Surrogate-model predictions

formula	space group	case	theory	remark	result
tungstenite (tungsten disulfide)	P63/mmc, No. 194	H_i-Ni_i associate	surrogate HSE	shallow levels aren't counted	transition level below conduction band (+1/0) 0.84 eV
ZB gallium arsenide	-	Mg_Ga-W_Ga associate	ML-estimated HSE	shallow levels aren't counted	transition level below conduction band (+2/+1) 0.93 eV
zinc-blende ZnSe	F-43m	As on Se's site next to Cl on Se's site	estimated HSE	shallow levels aren't counted	transition level below conduction band (+1/0) 2.24 eV
sinoite (disilicon dinitride oxide)	-	P_Si-Li_i associate	ML-predicted HSE	shallow levels aren't counted	transition level below conduction band (0/-2) 1.43 eV